Machine-learning estimates, not calculations

Q: What does estimated HSE06 give for Sr substituting for Hf beside Re at a Hf site in monoclinic HfO2?
A: The binding energy for E_F pinned at the host's own trapped hole's level is -0.55 eV.

Q: What does estimated HSE06 give for Na replacing an Al atom beside a La atom occupying an Al site in corundum (Al2O3)?
A: The binding energy (positive if they attract) (La_Al(0) + Na_Al(0) → La_Al–Na_Al(0)) is 1.13 eV.